Predictions of a model fitted to DFT for materials that may not exist (not calculations):

With ML-r2SCAN+U, we obtain for AlGa3C4O12 (R-3) (remark: without LO-TO splitting) a top optical phonon of 1491 cm⁻¹.